1. Ni3HfO5 in P21/m: ML-r²SCAN+U formation energy per atom -2.03 eV atom⁻¹
2. Ca3LaY2Mg4Ga4 in P-1: ML-r2SCAN meta-GGA shear modulus of elasticity 29.7 GPa
3. SrAu3 in Cmcm: ML-r2SCAN meta-GGA shear modulus of elasticity 19.6 GPa
4. Zr2RhPt in Fm-3m: ML-r2SCAN meta-GGA free-carrier plasma frequency 6.35 eV